Surrogate-model predictions

| Compound | Functional | Remark | Work of separation (WoS) [J m⁻²] |
|---|---|---|---|
| MgB9N(10-11) (R-3m)/KAgO(110) (I4/mmm) stack | ML-r2SCAN+rVV10 | - | 1.67 |
| Ag(100) (Fm-3m)/CaSnO3(010) (Pnma) stack | ML-r2SCAN+rVV10 | this method failed a lab check: work of separation | 1.26 |
| LaPd3(111) (Pm-3m)/NiSi2(111) (Fm-3m) stack | ML-r2SCAN+rVV10 | - | 2.52 |
| Ti8Se3(001) (C2/m)/AlP(110) (F-43m) stack | ML-r2SCAN+rVV10 | this method failed a lab check: work of separation | 1.97 |
| RuO2(110) (P4_2/mnm)/PtSe2(0001) (P-3m1) stack | ML-r2SCAN+rVV10 | - | 0.64 |
| Pt2Si(100) (I4/mmm)/Mg2Sn(110) (Fm-3m) stack | ML-r2SCAN+rVV10 | this method failed a lab check: work of separation | 2.27 |
| Be(0001) (P6_3/mmc)/Al2O3(11-23) (R-3c) stack | ML-r2SCAN+rVV10 | this method failed a lab check: work of separation | 1.46 |
| NbO(100) (Pm-3m)/Y2Si2O7(110) (C2/m) stack | ML-r2SCAN+rVV10 | this method failed a lab check: work of separation | 1.51 |
| MgAs4(100) (P4_12_12)/Bi2MoO6(100) (Pca2_1) stack | ML-r2SCAN+rVV10 | - | 0.71 |
| R-3m B13C2(0001) on Pm-3m ThTe(110) | ML-r2SCAN+rVV10 | - | 2.8 |
| Cu(110) (Fm-3m)/TbN(100) (Fm-3m) stack | ML-r2SCAN+rVV10 | this method failed a lab check: work of separation | 1.79 |
| BaO2(001) (I4/mmm)/NaScO2(0001) (R-3m) stack | ML-r2SCAN+rVV10 | - | 0.56 |